Estimates for ideal, clean interfaces

ML-estimated r2SCAN+rVV10 gives a cubic LaRu2 (100)/tetragonal ZrH2 (101) stack a separation work of 2.49 J/m².

ML-estimated r2SCAN+rVV10 gives a L12 NbIr3 (100)/L12 Ni3Si (100) stack a separation work of 5.51 J/m².

ML-estimated r2SCAN+rVV10 predicts that a hcp Tl (10-10)/D03 LaMg3 (110) stack has a separation work of 1.37 J/m².

ML-estimated r2SCAN+rVV10 predicts that a B20 PdGa (100)/cubic BaTe (100) stack (remark: this method failed a lab check: work of separation) has a separation work of 1.14 J/m².

ML-estimated r2SCAN+rVV10 predicts that a monoclinic TaAs2 (20-1)/B2 TiTc (100) stack has a separation work of 3.8 J/m².

ML-estimated r2SCAN+rVV10 predicts that a tetragonal WSi2 (110)/tetragonal BaTiO3 (110) stack (remark: this method failed a lab check: work of separation) has a separation work of 1.9 J/m².

ML-estimated r2SCAN+rVV10 gives the Ta (110)/TaB (101) interface (remark: this method has passed no lab check, and failed one on pairs that react) an ideal work of separation (W_sep) of 4.84 J/m².

ML-estimated r2SCAN+rVV10 gives I4/mmm TiH2(101) on P-1 Nb2Se9(010) (remark: this method failed a lab check: work of separation) a separation work of 1.03 J/m².

ML-estimated r2SCAN+rVV10 predicts that I4/mcm AgAuF4(101) on I41/a SrZnF4(101) has a separation work of 0.59 J/m².

ML-estimated r2SCAN+rVV10 predicts that the TiAl (101)/rock salt-structured TaN (110) interface (remark: this method has passed no lab check, and failed one on pairs that react) has an ideal work of separation (W_sep) of 3.81 J/m².

ML-estimated r2SCAN+rVV10 predicts that a tetragonal MnAl (001)/B2 TiTc (100) stack has a separation work of 5.02 J/m².

ML-estimated r2SCAN+rVV10 gives the In (101)/β-silicon nitride-structured Si3N4 (0001) interface (remark: this method failed its lab check) an ideal work of separation (W_sep) of 0.93 J/m².

ML-estimated r2SCAN+rVV10 predicts that the Pd (001)/Ti2N (110) interface (remark: this method has passed no lab check, and failed one on pairs that react) has an ideal work of separation (W_sep) of 4.49 J/m².

ML-estimated r2SCAN+rVV10 predicts that a tetragonal Zr2Ni (110)/cubic RbCaF3 (100) stack (remark: this method failed a lab check: work of separation) has a separation work of 1.26 J/m².

ML-estimated r2SCAN+rVV10 gives an orthorhombic Ti6Ge5 (110)/orthorhombic PbBr2 (001) stack (remark: this method failed a lab check: work of separation) a separation work of 1.17 J/m².

ML-estimated r2SCAN+rVV10 predicts that Pnma Pd3B(001) on F-43m GaSb(110) (remark: this method failed a lab check: work of separation) has a separation work of 1.89 J/m².

ML-estimated r2SCAN+rVV10 predicts that a tetragonal TaAs (103)/orthorhombic Ba2ZnSb2 (110) stack (remark: this method failed a lab check: work of separation) has a separation work of 0.85 J/m².

ML-estimated r2SCAN+rVV10 predicts that Fm-3m ErAs(100) on Cmcm ScGe(001) has a separation work of 1.24 J/m².

ML-estimated r2SCAN+rVV10 gives a tetragonal Ba2PbO4 (001)/orthorhombic GeS (100) stack a separation work of 0.92 J/m².

ML-estimated r2SCAN+rVV10 gives Im-3m Ir3Ge7(100) on I-4 Ni3P(100) a separation work of 2.79 J/m².

ML-estimated r2SCAN+rVV10 gives a hexagonal Zr5Si3 (10-10)/tetragonal Zr3Te (110) stack a separation work of 3.72 J/m².

ML-estimated r2SCAN+rVV10 gives an orthorhombic HfSi (110)/cubic Cu3TaS4 (100) stack (remark: this method failed a lab check: work of separation) a separation work of 1.37 J/m².

ML-estimated r2SCAN+rVV10 gives a cubic PbSe (100)/α-Mg3Sb2 (10-11) stack a separation work of 0.67 J/m².

ML-estimated r2SCAN+rVV10 gives P-31m Ta2N(0001) on R-3m MgAl2Se4(0001) (remark: this method failed a lab check: work of separation) a separation work of 0.92 J/m².

ML-estimated r2SCAN+rVV10 gives R-3 CaSnO3(01-12) on Pnnm RuAs2(001) a separation work of 1.71 J/m².

ML-estimated r2SCAN+rVV10 gives an orthorhombic SrSn (010)/triclinic Ca2V2O7 (001) stack (remark: this method failed a lab check: work of separation) a separation work of 1.19 J/m².

ML-estimated r2SCAN+rVV10 gives the La (111)/MoB2 (10−14) interface (remark: this method has passed no lab check, and failed one on pairs that react) an ideal work of separation (W_sep) of 3.19 J/m².

ML-estimated r2SCAN+rVV10 predicts that I4/mcm Hf2Ge(112) on P63/mmc Mg(10-10) has a separation work of 2.36 J/m².

ML-estimated r2SCAN+rVV10 gives a tetragonal WSi2 (001)/hexagonal TaB2 (10-12) stack a separation work of 4.1 J/m².

ML-estimated r2SCAN+rVV10 predicts that a fcc Pd (100)/trigonal Ta2C (0001) stack has a separation work of 5.89 J/m².

ML-estimated r2SCAN+rVV10 gives Fm-3m LaSb(100) on Fm-3m Ag(100) a separation work of 1.35 J/m².

ML-estimated r2SCAN+rVV10 gives the Al (111)/ZrSi (111) interface (remark: this method has passed no lab check, and failed one on pairs that react) an ideal work of separation (W_sep) of 2.21 J/m².